Estimates, from a fitted model

For each compound: ML-estimated static dielectric constant; ML-estimated enthalpy of formation [eV atom⁻¹]
bismuth yttrium vanadium oxide Bi0.49Y0.51VO4, 24.0 -2.56
Mn2TeH2O5, 10.6 -1.50
CaGe2Al2O8, 7.7 -2.82
cerium manganese iron oxide Ce2MnFeO6, 23.8 -2.93
PdCo2Cl2O2 (I4/mmm), 7.3 -1.03
Ta2ZnIr4S12, 13.5 -0.73
HfBr0.16I3.84O12, 14.0 -0.85
rubidium lutetium molybdenum oxide RbLuMo3O8, 14.0 -2.46